Estimated by a model fitted to DFT

{"compound": "film of A15 Nb3Te(111) on body-centered cubic Ta(111)", "method": "ML-predicted r2SCAN+rVV10", "work of separation [J/m²]": 4.35}
{"compound": "film of rhombohedral Y2C(0001) on cubic RuAl(110)", "method": "ML-predicted r2SCAN+rVV10", "work of separation [J/m²]": 3.41}
{"compound": "film of tetragonal TiAl3(112) on hexagonal SrAg5(11-21)", "method": "ML-predicted r2SCAN+rVV10", "work of separation [J/m²]": 2.07}
{"compound": "CaMoO4(001)–Pd(111) interface", "method": "ML-predicted r2SCAN+rVV10", "remark": "this method failed a lab check: a work of adhesion's change between two substrates", "work of separation [J/m²]": 0.76}